Values estimated by a neural network (not calculations):

According to ML-HSE06 + SOC, the In₀.₄₃₇₅Ga₀.₅₆₂₅As₀.₅₆₂₅P₀.₄₃₇₅/AlₓGa₁₋ₓAs (x = 0.25) heterojunction, coherently strained to (001)-oriented InP (remark: this method failed a lab check) has an electron barrier from the first layer into the second of 0.20 eV.
At the ML-r2SCAN+rVV10 level, the (0001) surface of Ge4Te3Se (P63/mmc) shows an ionization energy of 4.44 eV.
According to ML-DD-RSH-CAM, a vacant O site in Mg₁₂Ca₃SeO₁₆ (#120) (remark: further charges may be stable) has a transition level above valence band (+1/0) of 2.42 eV.
At the ML-PBEsol level, CuCr₂As₂ (#71) shows a phonon-limited resistivity at 300 K of 66 μΩ cm.
At the ML-r2SCAN level, the AlFe₂Ho(012) surface (#51) shows a work function of 3.70 eV.
According to ML-r2SCAN, the CaSiO₃(101̄) surface (#11) (from the bulk band edges) has an ionization energy of 6.50 eV.
According to ML-r2SCAN, Ti4TaNi5Sn5 (R3m) has a shear modulus of 73 GPa.
According to ML-r2SCAN, the BaSeCl₆(101̄4) surface (#166) (from the bulk band edges) has an ionization energy of 6.98 eV.
At the ML-r2SCAN level, the GdBO₃(001) surface (#2) shows a surface energy of 0.73 J/m2.
According to ML-r2SCAN, nickel containing dissolved calcium at 700 kelvin has a free energy of segregation to grain boundaries of -1.60 eV.
At the ML-r2SCAN with HSE06 band edges level, a F dopant on an O site in Mo₄ThRb₄O₁₆ (#15) (remark: further charges may be stable) shows a transition level above valence band (+1/0) of 3.94 eV.
According to ML-r2SCAN, the AlYSe₃(100) surface (#62) has an ionization energy of 6.01 eV.